{"formula": "amorphous Si48Al34Y18 oxide", "xc": "ML-r2SCAN+rVV10", "remark": "a learned potential made the glass", "formation energy [eV/atom]": -3.21}